Surrogate-model predictions

bixbyite Y₂O₃, migration of the Na interstitial, charge state +1 by surrogate r2SCAN meta-GGA => migration barrier 1.27 eV
hexagonal La₂O₃ (P3̄m1, no. 164), W replacing La complexed with As replacing O (W(La)–As(O)) by ML-predicted HSE06 hybrid DFT (remark: shallow levels aren't counted) => transition level above valence band (-3/-4) 5.07 eV
diamond-cubic Ge, Li interstitial complexed with a substitutional P dopant (Liᵢ–P(Ge)) by ML-predicted HSE06 hybrid DFT (remark: shallow levels aren't counted) => transition level above valence band (+2/0) 0.55 eV
ZrSiO₄ (I4₁/amd, no. 141), Ta replacing Si complexed with Sc replacing Si (Ta(Si)–Sc(Si)) by ML-estimated HSE06 hybrid DFT => binding energy (positive if they attract) (Fermi level at mid-gap) 0.38 eV
wurtzite AlN (P6₃mc, no. 186), Nb replacing Al complexed with Hf replacing Al (Nb(Al)–Hf(Al)) by ML-predicted HSE06 hybrid DFT => binding energy (positive if they attract) (Hf_Al(0) + Nb_Al(0) → Hf_Al–Nb_Al(0)) 1.15 eV
wurtzite BeO, Ca replacing Be complexed with B replacing Be (Ca(Be)–B(Be)) by ML-predicted HSE06 hybrid DFT (remark: shallow levels aren't counted) => transition level above valence band (-3/-4) 8.96 eV
zincite (ZnO), Mo replacing Zn complexed with Ca replacing Zn (Mo(Zn)–Ca(Zn)) by estimated HSE06 hybrid DFT => binding energy (positive if they attract) (Ca_Zn(0) + Mo_Zn(+1) → Ca_Zn–Mo_Zn(+1)) 0.08 eV
4H-SiC, diffusion of the La(C)-V(C) complex, charge state +1 by ML-r2SCAN meta-GGA => migration barrier 5.87 eV
α-quartz SiO₂ (P3₂21, no. 154), K replacing Si complexed with As replacing Si (K(Si)–As(Si)) by ML-HSE06 hybrid DFT (remark: shallow levels aren't counted) => transition level above valence band (+1/0) 1.22 eV
α-SnO, Sc replacing Sn complexed with In replacing Sn (Sc(Sn)–In(Sn)) by surrogate HSE06 hybrid DFT (remark: shallow levels aren't counted) => transition level above valence band (0/-2) 0.51 eV
diamond cubic Si (Fd3̄m, no. 227), substitutional O dopant complexed with a substitutional B dopant (O(Si)–B(Si)) by ML-estimated HSE06 hybrid DFT => binding energy (positive if they attract) (B_Si(-1) + O_Si(0) → B_Si–O_Si(-1)) 0.37 eV
monoclinic HfO₂, migration of the B interstitial, charge state -1 by surrogate r2SCAN meta-GGA => migration barrier 1.88 eV
InGaZnO₄ (P2/m, no. 10), Sn replacing Zn complexed with Se replacing O (Sn(Zn)–Se(O)), ordered alloy structure by estimated HSE06 hybrid DFT => binding energy (positive if they attract) (Fermi level at the conduction band's bottom) -0.02 eV
wurtzite GaN (P6₃mc, no. 186), Se replacing N complexed with Re replacing Ga (Se(N)–Re(Ga)) by ML-HSE06 hybrid DFT (remark: shallow levels aren't counted) => transition level above valence band (+3/+2) 0.91 eV
fluorite-type CaF₂, migration of the Al interstitial, charge state -1 by estimated r2SCAN meta-GGA => migration barrier 0.89 eV
sinoite (Si₂N₂O), Ga replacing Si complexed with C replacing N (Ga(Si)–C(N)) by ML-predicted HSE06 hybrid DFT => binding energy (positive if they attract) (between neutral defects) 0.64 eV
monoclinic ZrO₂ (P2₁/c, no. 14), Fe interstitial complexed with a F interstitial (Feᵢ–Fᵢ) by estimated HSE06 hybrid DFT (remark: shallow levels aren't counted) => transition level above valence band (+1/0) 2.57 eV
hafnon (HfSiO₄), Sr replacing Si complexed with Be replacing Si (Sr(Si)–Be(Si)) by estimated HSE06 hybrid DFT => binding energy (positive if they attract) (Be_Si(-2) + Sr_Si(-2) → Be_Si–Sr_Si(-4)) -1.08 eV
α-Al₂O₃, Sn replacing Al complexed with Mo replacing Al (Sn(Al)–Mo(Al)) by surrogate HSE06 hybrid DFT (remark: shallow levels aren't counted) => transition level below conduction band (-2/-3) 0.31 eV
zinc-blende ZnSe (F-43m), F on Se's site next to Ta on Zn's site by surrogate HSE06 hybrid DFT => binding energy (positive if they attract) (F_Se(+1) + Ta_Zn(+1) → F_Se–Ta_Zn(+2)) -0.11 eV
zinc-blende ZnTe, diffusion of the Cu(Zn)-V(Zn) complex, charge state -2 by ML-r2SCAN meta-GGA => migration barrier 1.26 eV
HfZrO₄ (Pc, no. 7), Y replacing Hf complexed with Cu replacing Hf (Y(Hf)–Cu(Hf)), ordered alloy structure by estimated HSE06 hybrid DFT => binding energy (positive if they attract) (Cu_Hf(+1) + Y_Hf(+1) → Cu_Hf–Y_Hf(+2)) 0.9 eV
zinc-blende CdTe (F4̄3m, no. 216), Cl interstitial complexed with As replacing Te (Clᵢ–As(Te)) by ML-predicted HSE06 hybrid DFT => binding energy (positive if they attract) (Fermi level at the conduction band's bottom) -0.14 eV
hexagonal BN, F replacing N complexed with Be replacing B (F(N)–Be(B)) by ML-predicted HSE06 hybrid DFT (remark: shallow levels aren't counted) => transition level below conduction band (0/-1) 1.36 eV